Estimates, from a fitted model

# ML-estimated atomic volume Ω [Å³]; ML-estimated Debye temperature [K]; ML-estimated thermal conductivity [W/(m K)]
RbDySe3: 30.2, 180, 1.05
LaTmNi: 25.0, 170, 3.85
CaGdAgB$_7$: 11.41, 570, 17.7
CsInSe$_3$Zn: 31.3, 160, 0.81
P2N5Cl11: 26.0, 150, 1.24
GdP$_2$H$_7$S$_7$ (P2$_1$2$_1$2$_1$): 17.16, 240, 1.37
Ce6TeC4S13: 22.4, 250, 1.18
BaMg$_3$C$_4$O$_{12}$: 10.76, 500, 2.87
CH$_5$O$_4$P$_2$SBr: 12.94, 250, 1.29
LiNaSe: 20.3, 320, 2.86
ScSiIr: 15.73, 390, 6.1
Na2LiVS4 (Fddd): 21.8, 250, 1.41
KSc$_3$F$_{10}$ (P6$_3$mc): 13.58, 440, 2.96
YCu7.1Ga4.9: 14.38, 350, 30.6
DyCuB$_5$O$_{10}$: 9.23, 690, 5.5
Ba$_2$PBrO$_2$: 24.6, 220, 1.35